Surrogate-model predictions

RuAl(110) on B-ended AlB2(0001) (aluminium diboride structure) | estimated r2SCAN+rVV10 (remark: this method has passed no lab check, and failed one on pairs that react) | work of separation 4.13 J m⁻²
dicobalt silicide (001)/zinc fluoride (101) junction | estimated r2SCAN+rVV10 (remark: this method failed a lab check: work of separation) | work of separation 0.96 J m⁻²
HfMo$_2$(110)/Bi$_4$Se$_3$(0001) junction | estimated r2SCAN+rVV10 | work of separation 3.06 J m⁻²
GST(0001)/Ba$_2$ZnBi$_2$(110) junction | estimated r2SCAN+rVV10 | work of separation 0.46 J m⁻²
manganese aluminum (001)/PZT 50/50 (110) [perovskite (100)] junction | estimated r2SCAN+rVV10 (remark: this method failed a lab check: work of separation) | work of separation 2.02 J m⁻²
Ti$_5$Si$_4$(100)/tin(110) junction | estimated r2SCAN+rVV10 | work of separation 2.29 J m⁻²
nickel tungstate (120)/AlInN$_2$(010) [wurtzite (10-10)] junction | estimated r2SCAN+rVV10 | work of separation 1.36 J m⁻²
LaRu$_2$(110)/silicon carbide (110) (F-43m) junction | estimated r2SCAN+rVV10 (remark: this method failed a lab check: work of separation) | work of separation 3.63 J m⁻²
Fm-3m TbTe(100) on Pm-3m FeRh(110) | estimated r2SCAN+rVV10 | work of separation 2.03 J m⁻²
tetragonal molybdenum dioxide (100)/Nb$_3$Au(111) junction | estimated r2SCAN+rVV10 | work of separation 3.16 J m⁻²
tantalum trisulfide (10-1)/nickel monosilicide (001) junction | estimated r2SCAN+rVV10 | work of separation 1.17 J m⁻²
OsAl$_2$(001)/neodymium oxychloride (001) junction | estimated r2SCAN+rVV10 | work of separation 0.4 J m⁻²
InGaP$_2$(100) [zincblende (110)]/NdRhO$_3$(001) junction | estimated r2SCAN+rVV10 | work of separation 1.84 J m⁻²
bismuth(01-12)/Nb$_2$Se(100) junction | estimated r2SCAN+rVV10 | work of separation 1.22 J m⁻²
beryllium fluoride (01-11)/HgCdTe$_2$(100) [zincblende (110)] junction | estimated r2SCAN+rVV10 | work of separation 0.57 J m⁻²
P-3m1 Nd2O2S(0001) on P63mc CdS(10-10) | estimated r2SCAN+rVV10 | work of separation 0.92 J m⁻²